Machine-learning estimates for materials that may not exist:

a-Si22.3P6.6W2.5O68.6 | ML-r²SCAN+rVV10 (remark: a learned potential made the glass) | ΔE_form -2.73 eV atom⁻¹
Pt3Ag [Pm-3m], one silver and one platinum atom with their lattice sites swapped, charge: 0 | ML-r²SCAN | formation energy of a close antisite pair 0.18 eV
Fr3Na3Tl2Cd6Cl20 [P-1] | ML-r²SCAN+rVV10 | electron effective mass 0.84 m0
face-centered cubic Pd, dilute Co impurity | ML-r²SCAN | dissolution energy from the elemental solute -0.13 eV
Hf3CuPd2La3 [I4/mcm] | ML-r²SCAN | modulus of rigidity 22.9 GPa
PtNb3C2 [P6_3/mmc] | ML-GGA-PBEsol | bulk modulus B 263 GPa
LaScO3/SrHf0.5Ge0.5O3 heterostructure, strained to SrTiO3 (001) | an ML model of a dielectric-dependent hybrid + spin-orbit coupling (remark: this method failed a lab check) | valence band discontinuity ΔEv (positive if higher in LaScO3) 0.59 eV
a-Sn20.6Zn10.9Ga3.4Hf2.6O62.5 | ML-r²SCAN+rVV10 (remark: a learned potential made the glass) | volumetric mass density 6.54 g/cm^3